Approximate values from a learned model for real and hypothetical materials (not first-principles results):

compound & symmetry & functional & remark & estimated bandgap energy [eV] \\
\hline
Bi2O(SO4)2 & P-1 & ML-hybrid DFT (HSE06) & - & 5.3 \\
triclinic SiGePt$_{2}$O$_{8}$ & P$\bar{1}$, #2 & ML-hybrid DFT (HSE06) & - & 2.4 \\
RbAl3(SeO4)2(OH)6 & R-3m & ML-hybrid DFT (HSE06) & - & 6.5 \\
monoclinic Ce$_{2}$PuBr$_{6}$Cl$_{2}$ & C2/m, #12 & ML-hybrid DFT (HSE06) & - & 1.0 \\
orthorhombic YBiO$_{3}$ & I2$_{1}$2$_{1}$2$_{1}$, #24 & ML-hybrid DFT (HSE06) & - & 3.7 \\
orthorhombic Ca$_{5}$VN$_{4}$F$_{2}$ & Amm2, #38 & ML-hybrid DFT (HSE06) & - & 1.3 \\
trigonal CsBaPbBiAsF$_{5}$ & P3m1, #156 & ML-hybrid DFT (HSE06) & - & 1.2 \\
tetragonal Th$_{2}$Sb$_{3}$Se & P4mm, #99 & ML-hybrid DFT (HSE06) & - & 0.0 \\
trigonal Na$_{2}$LaO(PO$_{4}$) & P3, #143 & ML-hybrid DFT (HSE06) & - & 5.3 \\
Sr2FeCuH6 & P-3m1 & ML-hybrid DFT (HSE06) & - & 1.9 \\
tetragonal Zr$_{2}$Pt$_{2}$GaBi & I$\bar{4}$2d, #122 & ML-hybrid DFT (HSE06) & - & 1.3 \\
triclinic Na$_{7}$Ba$_{4}$CaMg$_{4}$GeO$_{4}$(PO$_{4}$)$_{7}$ & P1, #1 & ML-hybrid DFT (HSE06) & - & 6.2 \\
ZnAlON & P4 & ML-G0W0 with spin-orbit coupling & - & 4.2 \\
orthorhombic RbInNb$_{2}$O$_{7}$ & Imma, #74 & an ML model of an optimally tuned hybrid with spin-orbit coupling & - & 4.5 \\
rhombohedral Sr$_{2}$Ca$_{6}$Tm$_{3}$Ta$_{3}$Pt$_{2}$O$_{24}$ & R3m, #160 & ML-GW (G₀W₀@r²SCAN) & 4f levels left out & 4.3 \\
orthorhombic KGaS & Ccc2, #37 & ML-HSEsol & - & 1.0 \\
tetragonal TmMo$_{2}$AuO$_{8}$ & I4$_{1}$/acd, #142 & ML-hybrid DFT (HSE06) & 4f levels left out & 3.0 \\
Ac3Al2Ni2Ag2O11 & P-3m1 & ML-hybrid DFT (HSE06) & - & 0.0 \\
shandite-type Co$_{3}$In$_{2}$S$_{2}$ & - & ML-hybrid DFT (HSE06) & - & 0.0 \\
C6H9ClN2O2 & C2/c & ML-hybrid DFT (HSE06) & - & 4.3 \\
RbScPo2 & R-3m & ML-hybrid DFT (HSE06) & - & 1.2 \\
tetragonal SrMg$_{3}$SiN$_{4}$ & I4$_{1}$/a, #88 & ML-hybrid DFT (HSE06) & - & 3.8 \\
orthorhombic Sr$_{2}$GaGeP & Cmc2$_{1}$, #36 & ML-hybrid DFT (HSE06) & - & 0.1 \\
tetragonal LuAgCdF$_{6}$ & P4$_{2}$nm, #102 & ML-hybrid DFT (HSE06) & - & 4.1 \\